At the ML-r2SCAN shifted to the HSE06 gap level, As3IO12Sr5 (space group P63/m, No. 176) shows a predicted onset above band gap of 0.484 eV.
According to ML-r2SCAN+rVV10 shifted to the HSE06 gap, Cs2La2HfSe6 (space group C2/m) has a predicted onset above band gap of 0.401 eV.